Calculated results with some random noise added

4H-SiC in P63mc, complex formed by a silicon-on-carbon antisite defect and a scandium-on-silicon substitution (SiC–ScSi) by approximate DFT-HSE06 → binding energy of the complex (isolated defects minus complex) for (Sc_Si–Si_C)^{3+} formed from Sc_Si^{0} + Si_C^{+} + 2 h⁺ 2.84 eV